Task: estimate the ML-r²SCAN result for the zinc manganese oxide Zn$_{4}$MnO$_{5}$ in Cm, No. 8 (300 K).
Answer: κ$_{ph}$ with boundary scattering for 100 nm grains 13.0 W/mK

Task: estimate the ML-r²SCAN result for Dy3AgSiS7 in P63 (at 300 K).
Answer: κ$_{ph}$ with boundary scattering for 100 nm grains 1.18 W/mK

Task: estimate the ML-r²SCAN result for the barium scandium tungsten oxide Ba$_{6}$Sc$_{2}$W$_{3}$O$_{18}$ in R-3m, No. 166 (300 K).
Answer: κ$_{ph}$ with boundary scattering for 100 nm grains 2.61 W/mK

Task: estimate the ML-r²SCAN result for MgIn4O7 in C2/c (at 300 K).
Answer: κ$_{ph}$ with boundary scattering for 100 nm grains 3.33 W/mK

Task: estimate the ML-r2SCAN+rVV10 result for Mn3PtS8 in R-3m (at 300 K).
Answer: κ$_{ph}$ with boundary scattering for 100 nm grains 11.7 W/mK

Q: What does ML-r²SCAN give for Rb4Hf2PoO5 in C2 (at 300 K)?
A: The κ$_{ph}$ with boundary scattering for 100 nm grains is 0.72 W/mK.

Task: estimate the ML-r²SCAN result for Tl2Se3O7 in P-1 (at 300 K).
Answer: κ$_{ph}$ with boundary scattering for 100 nm grains 0.48 W/mK

Task: estimate the ML-r²SCAN result for Y2TiSnO7 in Imma (at 300 K).
Answer: κ$_{ph}$ with boundary scattering for 100 nm grains 1.92 W/mK

Q: What does ML-r²SCAN give for ScRh(SbO$_{4}$)$_{2}$ in I-4m2, No. 119 (300 K)?
A: The κ$_{ph}$ with boundary scattering for 100 nm grains is 6.6 W/mK.

Q: What does ML-r2SCAN+rVV10 give for AsSeS$_{2}$ in P1, No. 1 (300 K)?
A: The κ$_{ph}$ with boundary scattering for 100 nm grains is 0.62 W/mK.

Q: What does ML-r2SCAN+U give for the zinc beryllium oxide ZnBe$_{4}$O$_{5}$ in C2/m, No. 12 (300 K)?
A: The κ$_{ph}$ with boundary scattering for 100 nm grains is 12.0 W/mK.

Task: estimate the ML-r²SCAN result for the sodium titanium oxide Na$_{2}$Ti$_{6}$O$_{13}$ in C2/m, No. 12 (300 K).
Answer: κ$_{ph}$ with boundary scattering for 100 nm grains 1.82 W/mK

Task: estimate the ML-r²SCAN result for the silver titanium oxide Ag$_{2}$Ti$_{6}$O$_{13}$ in P6$_{3}$mc, No. 186 (300 K).
Answer: κ$_{ph}$ with boundary scattering for 100 nm grains 1.55 W/mK

Q: What does ML-r²SCAN give for In$_{2}$B$_{12}$Cl$_{12}$ in Pnma, No. 62 (300 K)?
A: The κ$_{ph}$ with boundary scattering for 100 nm grains is 0.428 W/mK.

Q: What does ML-r²SCAN give for Ho$_{3}$AuSiS$_{7}$ in P1, No. 1 (300 K)?
A: The κ$_{ph}$ with boundary scattering for 100 nm grains is 1.10 W/mK.

Task: estimate the ML-r2SCAN+U result for KMn(CO$_{3}$)$_{2}$ in P-1, No. 2 (300 K).
Answer: κ$_{ph}$ with boundary scattering for 100 nm grains 2.35 W/mK